Task: estimate the ML-r2SCAN result for monoclinic Zr<sub>4</sub>GaC<sub>2</sub>P in #4.
Answer: absorption of a small sphere in water (400 to 700 nm) 13.8 μm²/μm³

Q: What does ML-r2SCAN give for monoclinic Sr<sub>3</sub>Pd<sub>4</sub>Au<sub>2</sub> in #12?
A: The absorption of a small sphere in water (400 to 700 nm) is 20.7 μm²/μm³.

Task: estimate the ML-r2SCAN result for tetragonal Ca<sub>2</sub>TaRh<sub>3</sub>Ge<sub>4</sub> in #115.
Answer: absorption of a small sphere in water (400 to 700 nm) 22.2 μm²/μm³

Task: estimate the ML-r2SCAN result for orthorhombic La<sub>7</sub>Sn<sub>3</sub>C<sub>2</sub> in #65.
Answer: absorption of a small sphere in water (400 to 700 nm) 15.2 μm²/μm³

Q: What does ML-r2SCAN give for Zr3Ir2Pd3 in P4/mmm?
A: The absorption of a small sphere in water (400 to 700 nm) is 10.5 μm²/μm³.

Task: estimate the ML-r2SCAN result for orthorhombic Y<sub>4</sub>FP in #74.
Answer: absorption of a small sphere in water (400 to 700 nm) 24.8 μm²/μm³

Task: estimate the ML-r2SCAN result for rhombohedral ScLa<sub>6</sub>Se<sub>8</sub> in #148.
Answer: absorption of a small sphere in water (400 to 700 nm) 8.76 μm²/μm³

Q: What does ML-r2SCAN give for cubic Laves phase NpNi<sub>2</sub>?
A: The absorption of a small sphere in water (400 to 700 nm) is 11.3 μm²/μm³.

Q: What does ML-r2SCAN give for rhombohedral LaCe<sub>9</sub>Y<sub>2</sub>Al<sub>3</sub>Pt<sub>4</sub> in #166?
A: The absorption of a small sphere in water (400 to 700 nm) is 18.7 μm²/μm³.

Task: estimate the ML-r2SCAN result for orthorhombic Ca<sub>2</sub>Zn<sub>2</sub>Sn in #71.
Answer: absorption of a small sphere in water (400 to 700 nm) 20.5 μm²/μm³

Q: What does ML-r2SCAN give for trigonal ScAu<sub>2</sub>ZnAl in #156?
A: The absorption of a small sphere in water (400 to 700 nm) is 13.3 μm²/μm³.

Task: estimate the ML-r2SCAN result for TiSc6Sn6 in P6/mmm.
Answer: absorption of a small sphere in water (400 to 700 nm) 14.5 μm²/μm³

Task: estimate the ML-r2SCAN result for tetragonal Co<sub>5</sub>Pd<sub>10</sub>B in #79.
Answer: absorption of a small sphere in water (400 to 700 nm) 15.6 μm²/μm³

Task: estimate the ML-r²SCAN+rVV10 result for trigonal Ca<sub>6</sub>Y<sub>9</sub>Bi<sub>20</sub>Mo<sub>15</sub> in #149.
Answer: absorption of a small sphere in water (400 to 700 nm) 10.5 μm²/μm³

Q: What does ML-r2SCAN give for rhombohedral SrRhIr<sub>2</sub>Ga<sub>4</sub> in #166?
A: The absorption of a small sphere in water (400 to 700 nm) is 18.3 μm²/μm³.

Q: What does ML-r2SCAN give for AgRu5In in C2/c?
A: The absorption of a small sphere in water (400 to 700 nm) is 8.01 μm²/μm³.